Rough figures, taken from calculations and perturbed at random

β-Ga2O3, 1NN complex of one N atom in place of a host O atom with the Ge-on-Ga substitution by approximate HSE06 => binding energy with the Fermi level at mid-gap 0.56 eV
ZB GaAs, S on As's site next to a vacancy of As by approximate HSE06 (remark: the host may rearrange around S_As–v_As(0); S_As–v_As can rearrange into a lower defect; v_As can rearrange into a lower defect) => binding energy (positive if they attract) (Fermi level at mid-gap) -0.14 eV
polar orthorhombic HfO2, C replacing an O atom next to a H interstitial by approximate HSE06 => energy gain upon C_O(-2) + H_i(+1) → C_O–H_i(-1) 2.24 eV
corundum (Al2O3), nearest-neighbour configuration of the Zn-on-Al substitution and the Al vacancy by approximate HSE06 (remark: Zn_Al–v_Al(+1) can rearrange into a lower defect; Zn_Al–v_Al(0) can rearrange into a lower defect; Zn_Al–v_Al can rearrange into a lower defect) => transition level above valence band (+1/0) 0.76 eV
zinc-blende ZnSe, nearest-neighbour configuration of one In atom in place of a host Zn atom and a vacancy on the Se sublattice by approximate HSE06 => charge-neutral pair binding energy 1.9 eV
4H-SiC in P63mc, substitutional B on the Si site as a nearest neighbour of a single H interstitial by approximate HSE06 (remark: at or just beyond a band edge in HSE06) => distance of the -1/-2 level below the conduction band -0.52 eV
monoclinic ZrO2, Ti occupying one Zr site paired with interstitial O at nearest-neighbour distance by approximate HSE06 => charge-conserving binding energy for Ti_Zr(0) + O_i(+2) → Ti_Zr–O_i(+2) -0.06 eV
wurtzite GaN in P63mc, substitutional Ge on the Ga site next to the Mn-on-Ga substitution by approximate HSE06 => defect-pair binding energy for Ge_Ga(+1) + Mn_Ga(-1) → Ge_Ga–Mn_Ga(0) 0.01 eV
wurtzite AlN, Ge on Al's site next to Zr on Al's site by approximate HSE06 => energy gain upon Ge_Al(+1) + Zr_Al(+1) → Ge_Al–Zr_Al(+2) -0.27 eV
hexagonal La2O3, Hf on La's site next to Si on La's site by approximate HSE06 (remark: the host may rearrange around Hf_La–Si_La(+4)) => binding energy of the pair in charge state +4 0.61 eV
HfZrO4 in Pc, Mg on the Hf site paired with a Sc_Hf substitution, an ordered alloy by approximate HSE06 (remark: the host may rearrange around Mg_Hf–Sc_Hf(+1); the host may rearrange around Mg_Hf–Sc_Hf(0)) => (+1/0) level measured from the valence band maximum 0.18 eV
diamond, interstitially diffusing Fe in the 0 charge state, unpaired electrons: 2 by approximate r2SCAN => diffusion barrier (in all three dimensions) 0.64 eV
bixbyite Y2O3, N on O's site next to a vacancy of O by approximate HSE06 => ε(-1/-2) above the valence band maximum 5.57 eV
α-quartz SiO2, Si vacancy and Sn at a site normally held by Si side by side by approximate HSE06 (remark: Sn_Si–v_Si(-1) can rearrange into a lower defect; Sn_Si–v_Si(-2) can rearrange into a lower defect; Sn_Si–v_Si(-2) may not be converged; Sn_Si–v_Si can rearrange into a lower defect) => energy of the -1/-2 transition above the valence band top 4.73 eV
ZB InP, In vacancy directly beside a single S atom replacing P by approximate HSE06 (remark: S_P–v_In(+1) can rearrange into a lower defect; S_P–v_In can rearrange into a lower defect; v_In(0) can rearrange into a lower defect; the host may rearrange around v_In(0); v_In can rearrange into a lower defect) => defect-pair binding energy for S_P(+1) + v_In(0) → S_P–v_In(+1) 0.2 eV
Ta, mobile interstitial O, bcc by approximate r2SCAN => hopping barrier for long-range diffusion (in all three dimensions) 0.85 eV
In0.5Ga0.5As, with In and Ga in alternate (001) planes (the real alloy is mostly random), single S atom replacing As next to S substituting for As by approximate HSE06 => complex binding energy with E_F at mid-gap 0.12 eV
HfSiO4 in I41/amd, Si on Hf's site next to Ti on Hf's site by approximate HSE06 => E_B (neutral) 0.66 eV
argutite (GeO2), vacancy left by a missing O atom next to an empty O lattice site by approximate HSE06 (remark: at or just beyond a band edge in HSE06) => 0/-2 thermodynamic level (from VBM) 3.88 eV
cubic BN, S on N's site next to a vacancy of B by approximate HSE06 => location of ε(-1/-2) above the valence band edge 3.52 eV
2H-WS2 in P63/mmc, N on the S site paired with a Ta_W substitution by approximate HSE06 => binding energy associated with N_S(0) + Ta_W(-1) + h⁺ → N_S–Ta_W(0) 0.3 eV
Rh in Fm-3m, Rh-site In with an adjacent Rh vacancy, fcc by approximate r2SCAN => diffusion barrier (in all three dimensions) 1.61 eV
diamond cubic Si, Fe interstitial beside B replacing a Si atom by approximate HSE06 => binding energy associated with B_Si(-1) + Fe_i(+1) → B_Si–Fe_i(0) 0.66 eV
garnet Y3Al5O12, Ga in interstitial configuration in the +3 charge state by approximate r2SCAN => energy barrier for diffusion (excluding formation) (in all three dimensions) 1 eV